A fitted model's guesses for possibly hypothetical materials (not simulated directly):

Calculations on Na2H2Cr (I4/mmm) with ML-r²SCAN yield an ab-plane hole mass of 3.0 m₀.

With ML-r2SCAN+rVV10, we obtain for SnAs₄Te₇ (P3̄m1, trigonal) an electron density-of-states effective mass of 0.5 m₀.

With ML-r²SCAN, we obtain for Sr2SmCrAg2Ge4 (P21/c) (remark: 4f moments left out) a logarithmic derivative of the magnetic moment with respect to volume of 0.4.

Calculations on La₂Al₃Ga₈Pt₂W₂ (Pm, monoclinic) with ML-r²SCAN yield a SOC-corrected cohesive energy of 4.4 eV atom⁻¹.

Calculations on AlTa5Zr6 (R3m) with ML-r²SCAN yield an energy width ΔE of the hyperbolic window of 0.00 eV.

With ML-r²SCAN, we obtain for CaLaZn₆Au₂ (C2/m, monoclinic) an A^U of 1.6.

With ML-r²SCAN, we obtain for Ca₃Ga₃Si (C2/m, monoclinic) an unscreened intraband plasma energy of 2.9 eV.

Calculations on cubic LaSe (100)/hexagonal InN (101̄0) with ML-r2SCAN+rVV10 yield a closest atomic contact across the interface of 2.4 Å.

Calculations on BaPt₂Ga₂ (P4/nmm, tetragonal) with ML-r²SCAN yield a ρλ along the most favorable axis of 11 ×10⁻¹⁶ Ω m².

With ML-r2SCAN with HSE06 band edges, we obtain for a substitutional Sb impurity at the Ge site in ordered Ge₀.₃₁₂₅Si₀.₆₈₇₅ (P1, triclinic) (under the most favorable growth conditions for the defect) (remark: further charges may be stable) a defect formation energy of the 0 charge state for EF at the valence band edge of 1.2 eV.

Calculations on Pm-3n Cr3Si(100) on C2/c SrAl4O7(110), fit 2 with ML-r2SCAN+rVV10 yield a closest atomic contact across the interface of 1.9 Å.

Calculations on Ge₃O₅ (P1̄, triclinic) with ML-r2SCAN+U yield a zero-point vibrational energy of 73 meV atom⁻¹.

Calculations on AgPbBi₃Te₃ (Pm3̄m, cubic) with ML-r2SCAN+rVV10 yield an atomization energy per atom of 2.8 eV atom⁻¹.

Calculations on C₁₆H₁₂N₂O₅Pb (P2₁, monoclinic) with ML-r2SCAN+rVV10 shifted to the HSE06 gap yield an E_onset (direct absorption, α = 1/μm) of 3.6 eV.

Calculations on Sc₃Co₆Ni₄As₉Ru₂Pt₂₇ (I4̄m2, tetragonal) with ML-r²SCAN yield an E_form (SOC) of -0.4 eV atom⁻¹.

Calculations on CsUO2(SeO3)Br (C2) with ML-r²SCAN yield a vl of 2.4 km s⁻¹.